crystal & functional & remark & modulus of elasticity [GPa] \\
\hline
amorphous Ta40Ni34Al26 oxide & ML-r2SCAN+rVV10 & a learned potential made the glass & 108 \\
a-Ge–Se–S (59 at.% Ge, 27 at.% Se and 14 at.% S) & ML-r2SCAN+rVV10 & a learned potential made the glass & 43 \\
a-B$_{0.53}$Nb$_{0.33}$Li$_{0.14}$O$_x$ & ML-r2SCAN+rVV10 & a learned potential made the glass & 55 \\
amorphous calcium zinc oxide (Zn/(Ca+Zn) = 0.48) & ML-r2SCAN+rVV10 & a learned potential made the glass & 75 \\
a-Fe–Si–B–P (42 at.% Fe, 42 at.% Si, 7 at.% B and 9 at.% P) & ML-DFT (r2SCAN) & a learned potential made the glass; the modulus is about 15% above a fully relaxed glass's & 172 \\
amorphous Zr-doped HfO$_2$ (20 cation % Zr) & ML-r2SCAN+rVV10 & a learned potential made the glass & 149 \\
a-Si-Zr-Ca-O-N (cation ratio Si:Zr:Ca = 72:22:6, N/(N+O) = 0.25) & ML-r2SCAN+rVV10 & a learned potential made the glass & 105 \\
amorphous La86Fe14 oxynitride with 8% N & ML-r2SCAN+rVV10 & a learned potential made the glass & 76 \\
a-Ag–In–Se (16 at.% Ag, 10 at.% In and 74 at.% Se) & ML-r2SCAN+rVV10 & a learned potential made the glass & 26 \\
amorphous zirconium germanium oxide (Ge/(Zr+Ge) = 0.16) & ML-r2SCAN+rVV10 & a learned potential made the glass & 129 \\
a-Sr$_{0.61}$B$_{0.26}$Al$_{0.13}$O$_x$ & ML-r2SCAN+rVV10 & a learned potential made the glass & 57 \\
a-Si–C–N–O (21 at.% Si, 42 at.% C, 27 at.% N and 10 at.% O, ρ = 3.365 g/cm³) & ML-r2SCAN+rVV10 & a learned potential made the glass & 395 \\
a-Co–C–H (64 at.% Co, 31 at.% C and 5 at.% H, ρ = 1.956 g/cm³) & ML-r2SCAN+rVV10 & a learned potential made the glass & 171 \\
a-Ga–Te–Se (21 at.% Ga, 65 at.% Te and 14 at.% Se) & ML-r2SCAN+rVV10 & a learned potential made the glass & 22 \\
Ti–W–Ta metallic glass (48 at.% Ti, 39 at.% W and 13 at.% Ta) & ML-DFT (r2SCAN) & a learned potential made the glass; the modulus is about 15% above a fully relaxed glass's & 124 \\
a-Ge–Sb–Te–S (12 at.% Ge, 33 at.% Sb, 25 at.% Te and 30 at.% S) & ML-r2SCAN+rVV10 & a learned potential made the glass & 21 \\
Ta–Al–Zr metallic glass (84 at.% Ta, 8 at.% Al and 8 at.% Zr) & ML-DFT (r2SCAN) & a learned potential made the glass; the modulus is about 15% above a fully relaxed glass's & 133 \\
a-Ta$_{0.74}$Ti$_{0.26}$O$_x$ & ML-r2SCAN+rVV10 & a learned potential made the glass & 96 \\
a-Ti–B–Te (21 at.% Ti, 11 at.% B and 68 at.% Te) & ML-DFT (r2SCAN) & a learned potential made the glass; the modulus is about 15% above a fully relaxed glass's & 26 \\
amorphous Si82Hf18 & ML-DFT (r2SCAN) & a learned potential made the glass; the modulus is about 15% above a fully relaxed glass's & 110 \\
amorphous Al63P12B14Ta11 & ML-DFT (r2SCAN) & a learned potential made the glass; the modulus is about 15% above a fully relaxed glass's & 118 \\
a-Si$_{0.264}$C$_{0.389}$N$_{0.347}$:H (28 at.% H, ρ = 2.212 g/cm³) & ML-r2SCAN+rVV10 & a learned potential made the glass & 135 \\
a-Cu–Si (7 at.% Cu and 93 at.% Si, ρ = 2.433 g/cm³) & ML-r2SCAN+rVV10 & a learned potential made the glass & 120 \\
amorphous Ca47Nb28Ge25 oxide & ML-r2SCAN+rVV10 & a learned potential made the glass & 72 \\